Estimates, from a fitted model

# ML-estimated band-gap energy [eV]; ML-estimated bulk modulus [GPa]; ML-estimated atomic volume [Å^3]; ML-estimated melting temperature [K]
Sr2CuGe2O7 3.0, 87, 14.81, 1708
Fe(BrO3)3 2.5, 33.0, 14.77, 577
K2LiAg6B3N6 2.0, 56, 15.82, 974
K3Bi6ClO10 2.9, 30.1, 19.78, 1071
Sn0.94Te0.06O2 3.8, 201, 11.99, 1932
Ba2Cu2F12Pt 2.9, 44.8, 13.80, 992
Rb3Ta2AsSe11 [Cc, No. 9] 1.5, 17.7, 29.1, 920
LaOInSe2 1.7, 65, 22.7, 1444
GdY0.94La0.06S3 2.1, 80, 22.7, 1812
SrNaAl5O9 5.9, 94, 12.78, 1912
Li6Hf3Si2O13 6.4, 107, 10.70, 1783
NaScAs2H2O8 5.0, 57, 12.09, 1070
Mg0.32Ge0.68Te 0.9, 39.5, 26.8, 943
Si0.99C0.01 1.1, 98, 19.76, 1562
La4C2F5 1.7, 84, 17.25, 1714
NaAgHgS2 1.8, 37.9, 22.1, 945
In0.9Ga0.1TeI 1.9, 16.8, 38.7, 860
Na4Sb8Ge5S24 2.1, 23.1, 24.5, 785
Cu1.7Tl0.4Zn1.04Ge0.53Si0.43Se4 1.6, 58, 22.3, 1093
Sr2Ni0.83Zn0.17TeO6 3.9, 142, 12.36, 1845
CdCu2Sn0.28Ge0.72S4 1.8, 75, 20.3, 1212
Cs2InGaTe3.68Br0.32 1.8, 15.3, 39.9, 980
K4Zn2As2PdO10 2.6, 43.2, 16.09, 1148
Cs4K2Mg3Sn2S10 3.0, 20.6, 30.7, 1155
Al0.9Ga0.1As0.559Sb0.441 1.6, 66, 25.3, 1381
Rb0.75Ag0.2InSe2 2.0, 21.1, 31.1, 1048
Rb0.2K1.8HgSb4S8 2.0, 22.8, 26.8, 780
Sr0.99Ba0.01O 5.7, 91, 17.12, 2707
RbH2(ClO3)3 7.9, 15.4, 14.56, 375
Ba2VCuO4 1.5, 85, 16.07, 1816
Cu0.97Fe0.03O 1.5, 125, 10.51, 1340
Ba2NiW0.94Mo0.06Se6 0.53, 48.0, 25.3, 1339